Approximate values from a learned model (not calculations):

Fd-3m C(110) on I-42d CuInSe2(110) was studied in ML-r2SCAN+rVV10 with HSE06 band edges, where its Ev(C) - Ev(CuInSe₂) equals -0.4 eV.
Within an ML model of a dielectric-dependent hybrid + SOC, β-Al0.25Ga1.75O3/β-Ga2O3 on β-Al0.5In0.5GaO3(010) (remark: this method failed a lab check) is found to have an Ec(β-Ga₂O₃) - Ec(β-Al₀.₂₅Ga₁.₇₅O₃) of -0.2 eV.
Within ML-HSE06 + SOC, the CdTe/CdSe₁₋ₓTeₓ (x = 0.4375) heterojunction grown on Hg₀.₄₃₇₅Mg₀.₅₆₂₅Te(110) (remark: this method failed a lab check) is found to have an Ec(CdSe₀.₅₆₂₅Te₀.₄₃₇₅) - Ec(CdTe) of -0.6 eV.
Li3LaAc2O6 in P63/mmc was studied in ML-r2SCAN, where its mh equals 2.1 m0.
Within ML-r2SCAN, a-Hf–Al–Zr–O (22.3 at.% Hf, 9.1 at.% Al, 3.5 at.% Zr and 65.2 at.% O) (remark: a learned potential made the glass) is found to have a zero-frequency dielectric constant of 17.
amorphous Bi51Zr37Ti12 oxide was studied in ML-r2SCAN+rVV10 (remark: a learned potential made the glass), where its E equals 75 GPa.
Within ML-r2SCAN+rVV10, AuF₆PSe₃ in C2/m is found to have a CBM effective mass of 1.5 m0.
Cs₂SnTe₄ in Pnma (temperature: 300) was studied in ML-r2SCAN+rVV10, where its direction-averaged phonon thermal conductivity of the isotopically pure crystal at 300 K from the Boltzmann transport equation with r2SCAN equals 0.4 W/m-K.
a-Si–La–Mg–O–N (24.9 at.% Si, 9.9 at.% La, 8.2 at.% Mg, 25.7 at.% O and 31.4 at.% N) was studied in ML-r2SCAN (remark: a learned potential made the glass), where its zero-frequency dielectric constant equals 13.
A V_Se center in Mg₅Se₄Te in Immm was studied in ML-r2SCAN with HSE06 band edges (remark: further charges may be stable), where its E(+/0) - E_VBM equals 1.6 eV.
HfN₆Ta₃ in P2₁/m was studied in ML-r2SCAN, where its elastic shear modulus equals 154 GPa.
Within ML-PBEsol, Mn₄Si₆TaTm₂ in Imma is found to have a bulk modulus of 172 GPa.
A Nb_Ti center in O₈Sr₂Ti₃ in C2/m was studied in ML-r2SCAN with HSE06 band edges (remark: further charges may be stable), where its E(+/0) - E_VBM equals 3.7 eV.
The (110) facet of O₄SnSr₂ in I4/mmm (from the bulk band edges) was studied in ML-HSE06, where its ionization potential equals 6.9 eV.
MgNiGeO4 in Imma was studied in ML-r2SCAN+U, where its enthalpy of formation equals -2.1 eV/atom.
Within ML-r2SCAN+rVV10, trirutile MgSb₂O₆ (100) deposited on tetragonal Ta₂Se (001) (remark: this method failed a lab check) is found to have an interface separation energy of 0.6 J/m2.
The (100) facet of HoNiO₅P in Pnma (from the bulk band edges) was studied in ML-r2SCAN+U (remark: 4f levels left out), where its ionization potential equals 7.3 eV.
CsLiS₃Sn in Pc was studied in ML-r2SCAN, where its estimated Eg equals 2.8 eV.
Within ML-r2SCAN, the (110) facet of B₄Bi₄Ge₃O₂₄Ti₃ in I4̄3d is found to have a r²SCAN adsorption energy of OH of 1.1 eV.
Within ML-G0W0 with spin-orbit coupling, Al₂InP₃ in Cc is found to have an estimated Eg of 2.6 eV.
Within ML-r2SCAN+rVV10, a dilute Pd impurity in Sb in R3̄m is found to have a ΔH_sol (elemental solute reference) of 0.1 eV.
Al₁₄FeGe₃₀La₂₁Mn in C2/m was studied in ML-r2SCAN, where its elastic shear modulus equals 46 GPa.
Within ML-r2SCAN+rVV10, monolayer MoSi2N4 on Ru(10-10) is found to have a work per unit area to rigidly separate the interface of 0.6 J/m2.
Within ML-r2SCAN, quasi-harmonic to first order, NaAlSi2O6 in C2/c is found to have an average linear CTE at 300 K (r2SCAN) of 8 ×10⁻⁶ K⁻¹.